Machine-learning estimates, not calculations

| Formula | Functional | Remark | Work of separation [J/m²] |
|---|---|---|---|
| YOF(0001) with a Bi2O2Te(101) overlayer | estimated r2SCAN+rVV10 | - | 0.31 |
| MgI2(0001) with an YbSi2(11-20) overlayer | estimated r2SCAN+rVV10 | this method failed a lab check: work of separation | 0.37 |
| FeCo(110) with a WTe2(001) overlayer | estimated r2SCAN+rVV10 | - | 1.41 |
| Ca2ZnN2(001) with an Ag2O3(010) overlayer | estimated r2SCAN+rVV10 | - | 4.15 |
| RbLuS2(0001) with a WC(10-10) overlayer | estimated r2SCAN+rVV10 | this method failed a lab check: work of separation | 0.49 |
| PtCoO2(0001) with an Ag(110) overlayer | estimated r2SCAN+rVV10 | - | 3.39 |
| PdSe2(001) with a MgAl2O4(100) overlayer | estimated r2SCAN+rVV10 | - | 0.56 |
| Pm-3m SrTl(100) on I4122 CdAs2(100) | estimated r2SCAN+rVV10 | this method failed a lab check: work of separation | 1.63 |
| Rh(100) with a Ti4O5(100) overlayer | estimated r2SCAN+rVV10 | - | 4.22 |
| P63/mmc Lu(10-10) on Pnma SrRuO3(010) | estimated r2SCAN+rVV10 | - | 5.59 |
| AgGaTe2(101) with a TiAl3(001) overlayer | estimated r2SCAN+rVV10 | this method failed a lab check: work of separation | 1.8 |
| P213 RhSi(100) on R-3 MgPSe3(0001) | estimated r2SCAN+rVV10 | this method failed a lab check: work of separation | 0.64 |